Predictions of a model fitted to DFT for materials that may not exist.

Compound; Method; Remark; Result
amorphous Si35Sb9S56; ML-r²SCAN+D3; a learned potential made the glass; estimated energy gap excluding band tails 2.31 eV
non-crystalline Ge16As32Te52; ML-r²SCAN+D3; a learned potential made the glass; estimated energy gap excluding band tails 1.03 eV
amorphous Sb38Si9S33Te20; ML-HSE06; a learned potential made the glass; estimated energy gap excluding band tails 1.79 eV
non-crystalline Ga18Sb17Te13Se52; ML-r²SCAN+D3; a learned potential made the glass; estimated energy gap excluding band tails 1.43 eV
non-crystalline Si0.61La0.27Al0.12O1.078N0.484; ML-r2SCAN; a learned potential made the glass; estimated electronic gap counting tail states 3.31 eV
amorphous S76Sc15La9 oxynitride with 23% N; ML-r2SCAN; a learned potential made the glass; estimated electronic gap counting tail states 3.06 eV
non-crystalline Ge0.48Al0.35La0.17O1.202N0.359; ML-HSE06; a learned potential made the glass; estimated electronic gap counting tail states 4.02 eV
amorphous Si44Ta35Sr21 oxynitride with 37% N; ML-r2SCAN; a learned potential made the glass; estimated electronic gap counting tail states 2.68 eV